# Predictions of a model fitted to DFT for real and hypothetical materials (not simulated directly)

## SiGe (87.5% Ge)/SiGe (68.75% Ge) on a (001) Si0.9375Sn0.0625 substrate
ML-HSE06 + SOC results
remark: this method failed a lab check
hole barrier from the first layer into the second layer: 0.20 eV

## MgS0.5Se0.4375Te0.0625/In0.25Al0.75As on GaAs(001)
ML-HSE06 + SOC results
remark: this method failed a lab check
hole barrier from the first layer into the second layer: -1.35 eV

## AlGaAs (43.75% Al)/GaAsSb (12.5% Sb) on a (001) Ge substrate
ML-HSE06 + SOC results
remark: this method failed a lab check
hole barrier from the first layer into the second layer: -0.44 eV

## GeSn (6.25% Sn)/SiGe (40.625% Ge) on a (110) Si substrate
ML-HSE06 + SOC results
remark: this method failed a lab check
hole barrier from the first layer into the second layer: 0.80 eV

## MgZnO (25% Mg)/InGaN (18.75% In) on a (0001) ZnO substrate
ML-HSE06 + SOC results
remark: this method failed a lab check
hole barrier from the first layer into the second layer: -0.33 eV

## Al0.8125Ga0.1875As/GaAs0.5P0.5 on GaAs(001)
ML-HSE06 + SOC results
remark: this method failed a lab check
hole barrier from the first layer into the second layer: -0.33 eV

## In0.25Al0.375Ga0.375Sb/GaAsSb (81.25% Sb) on a (001) GaSb substrate
ML-HSE06 + SOC results
remark: this method failed a lab check
hole barrier from the first layer into the second layer: -0.05 eV

## AlAs0.25Sb0.75/In0.125Al0.875Sb on InP(001)
ML-HSE06 + SOC results
remark: this method failed a lab check
hole barrier from the first layer into the second layer: -0.31 eV